Learned estimates of DFT results for materials that may not exist:

* Pm-3m YZn(111) on R-3m YOF(0001): ML-r²SCAN+rVV10 with HSE06 band edges (remark: this method failed a lab check) n-SBH 1.35 eV
* Fd-3m LaRu2(111) on F-43m LiAlGe(110): ML-r²SCAN+rVV10 with HSE06 band edges (remark: this method failed a lab check) n-SBH 0.33 eV
* Al (100) [Fm3̄m] contact on Ba₂HfS₄ (001) [I4/mmm]: ML-r²SCAN+rVV10 with HSE06 band edges (remark: this method failed a lab check) n-SBH -0.61 eV
* SiTe₂ (0001) [P3̄m1] contact on BaZnOS (010) [Cmcm]: ML-r²SCAN+rVV10 with HSE06 band edges (remark: this method failed a lab check) n-SBH 2.06 eV